Estimates, from a fitted model

Columns: ML-estimated E_g [eV]; ML-estimated thermal conductivity [W/m·K]; ML-estimated enthalpy of formation from the elements [eV/atom]
NiSnBi2Se5O15 | 3.46, 1.33, -1.12
KRhO2 | 1.85, 7.6, -1.32
CsCa0.99Tm0.01Cl3 | 8.12, 1.21, -2.67
tetragonal Sr3Fe2H2O5 [I4/mmm] | 1.64, 2.33, -2.15
K2TeSnO6 | 3.31, 6.7, -1.80
PrLuH5PO7 | 6.46, 1.50, -2.33
Zn3Sb2S8 | 2.16, 1.55, -0.55
Ge0.995In0.005Se2 | 2.36, 2.61, -0.34